ordered Mg₀.₅Cd₀.₅Te (space group P4̄m2, No. 115), praseodymium on the cadmium site / ML-HSE06 (remark: further charges may be stable; 4f levels left out) / (+1/0) CTL above the VBM: 2.3 eV
BaCd4S5 (space group R3m), interstitial S / ML-r2SCAN+rVV10 with HSE06 band edges (remark: further charges may be stable) / (+1/0) CTL above the VBM: 0.5 eV
HgCdTe2 (space group P-4m2), In on Cd's site / ML-DD-RSH-CAM (remark: further charges may be stable) / (+1/0) CTL above the VBM: 0.9 eV
LaPS₄ (space group I4₁/acd, No. 142), titanium on the lanthanum site / ML-HSE06 (remark: further charges may be stable) / (+1/0) CTL above the VBM: 1.2 eV
KThSb2Se6 (space group P21/c), Se vacancy / ML-DD-RSH-CAM (remark: further charges may be stable) / (+1/0) CTL above the VBM: 0.8 eV
BaAs2O6 (space group C2/c), Te on As's site / ML-r2SCAN with HSE06 band edges (remark: further charges may be stable) / (+1/0) CTL above the VBM: 3.3 eV
NpZn₃Te₂PS₅ (space group P1̄, No. 2), platinum on the tellurium site / ML-HSE06 (remark: further charges may be stable) / (+1/0) CTL above the VBM: 0.3 eV
Sr₃Te₂Se (space group P3̄m1, No. 164), missing selenium atom / ML-HSE06 (remark: further charges may be stable) / (+1/0) CTL above the VBM: 2.2 eV
sodium scandium indium oxide (Na₂ScInO₄) (space group P3̄m1, No. 164), missing oxygen atom / ML-r2SCAN with HSE06 band edges (remark: further charges may be stable) / (+1/0) CTL above the VBM: 3.0 eV
potassium metazirconate (K₂ZrO₃) (space group Cmcm, No. 63), niobium on the zirconium site / ML-r2SCAN with HSE06 band edges (remark: further charges may be stable) / (+1/0) CTL above the VBM: 4.1 eV
holmium copper sulfide (HoCuS₂) (space group Pnma, No. 62), interstitial holmium / ML-r2SCAN with HSE06 band edges (remark: further charges may be stable; 4f levels left out) / (+1/0) CTL above the VBM: 2.5 eV
Sr₃V₆O₆N₈ (space group P3̄, No. 147), nitrogen-on-oxygen antisite / ML-DD-RSH-CAM (remark: further charges may be stable) / (+1/0) CTL above the VBM: 0.8 eV